# Learned estimates of DFT results for possibly hypothetical materials

ML-r2SCAN+U run on Co2P2O7 (P21/c), neutral O vacancy, O-rich finished: ΔEf = 4.39 eV
ML-HSE run on As3Co4Sb9 (R3, rhombohedral) finished: electronic dielectric constant = 24.1
ML-r²SCAN run on In2IrO6 (P42/mnm, tetragonal), (221) facet finished: electron work function = 6.29 eV
ML-r²SCAN run on AlBiPt2Zr2 (I-42d, tetragonal), T/K = 300 finished: lattice thermal conductivity κ_pure of isotopically pure material = 9.9 W/(m·K)
ML-HSE run on Pu4Ti6CoF6 (P31c) finished: predicted VBM–CBM gap = 0.00 eV
ML-r²SCAN run on RhZnGa2 (Cmcm) finished: plasma frequency ωp = 5.11 eV
ML-HSE run on As2Cs3In (Ibam, orthorhombic) finished: electronic dielectric constant = 6.27
ML-r²SCAN run on Mn2Pd3Zr4 (Amm2, orthorhombic) finished: bulk modulus B0 = 119 GPa
ML-r2SCAN+rVV10 run on L12 ScRh3(111)/γ-Bi2MoO6(100) (remark: this method failed a lab check) finished: interfacial work of separation = 2.12 J/m²
ML-r2SCAN+U+rVV10 run on Br18Cd2Cs3Fr3Ge4 (P-3m1, trigonal) finished: effective mass of electrons = 0.29 m_0
ML-r2SCAN+rVV10 run on C2/m SrBi2O4(100) on P63/mmc AgCoO2(10-10) (remark: this method failed a lab check) finished: interfacial work of separation = 0.53 J/m²
ML-r²SCAN run on CaIn2Sb2 (P63/mmc, hexagonal) finished: static dielectric constant κ = 19.4